According to ML-DFT (r2SCAN), Ge in Cu at 550 K has a ΔG<sub>seg</sub> (bulk → GB) of -0.39 eV.
According to ML-DFT (r2SCAN), the Ni host with Tc solute at T = 500 K has a ΔG<sub>seg</sub> (bulk → GB) of -0.22 eV.
According to ML-DFT (r2SCAN), the Ag host with In solute at T = 500 K has a ΔG<sub>seg</sub> (bulk → GB) of -0.13 eV.
According to ML-DFT (r2SCAN), the Al host with W solute at T = 900 K has a ΔG<sub>seg</sub> (bulk → GB) of -0.34 eV.
According to ML-DFT (r2SCAN), the Ru host with Li solute at T = 450 K has a ΔG<sub>seg</sub> (bulk → GB) of -0.52 eV.
At the ML-DFT (r2SCAN) level, Bi in Ni at 650 K shows a ΔG<sub>seg</sub> (bulk → GB) of -1.15 eV.
At the ML-DFT (r2SCAN) level, In in Ni at 650 K shows a ΔG<sub>seg</sub> (bulk → GB) of -0.73 eV.
According to ML-DFT (r2SCAN), Pd in W at 550 K has a ΔG<sub>seg</sub> (bulk → GB) of -1.51 eV.